{"compound": "Rb12Zn17SnTe24", "space_group": "C2", "method": "ML-r2SCAN", "estimated band gap E_g [eV]": 1.52}
{"compound": "Gd2ZrTi2AuO3", "space_group": "P4/mmm", "method": "ML-r2SCAN", "estimated band gap E_g [eV]": 0.00}